amorphous Si76Pr24 oxynitride with 28% N
functional: ML-r2SCAN
remark: a learned potential made the glass
energy of formation (E_form): -2.5 eV/atom

trigonal Ga2Ti43O22 (space group P3m1)
functional: ML-r2SCAN
G-modulus: 110 GPa

non-crystalline Al0.58Hf0.28Y0.14O1.41N0.16
functional: ML-r²SCAN+rVV10
remark: a learned potential made the glass
formation energy relative to the pure elements: -3.2 eV/atom

tetragonal CaTlSF (space group P4/nmm)
functional: ML-r2SCAN
hole effective mass m_h*: 0.6 mₑ